ML estimates for possibly hypothetical materials:

ML-r2SCAN+U predicts that NH4RuP2O7 in R32 has a distance to the next conduction band of its spin of 0.10 eV.
ML-r2SCAN meta-GGA predicts that AgV2S4 in Fd-3m has a mean phonon frequency of 216 cm-1.
ML-r2SCAN meta-GGA predicts that the (110) surface of Na2MgAgSnSe5 in F-43m has a tensile surface stress averaged over directions of 0.23 N/m.
ML-r2SCAN meta-GGA predicts that MnNi8 in R-3 has a magnetisation of 1.142 T.
ML-r2SCAN meta-GGA gives Y2InSn in P4/mmm an interband ε2 (2 eV) of 17.5.
ML-r2SCAN meta-GGA predicts that Ga6HoZr5 in C2/m has a lowest plasmon of 15.6 eV.
ML-r2SCAN meta-GGA gives Zr4AlP in P4/mcc a highest plasma frequency of 3.42 eV.
ML-r2SCAN meta-GGA predicts that V2Ti in C2/m (remark: probably metallic, and in good metals electrons carry most of the heat) has a minimum lattice thermal conductivity of 1.11 W/(m K).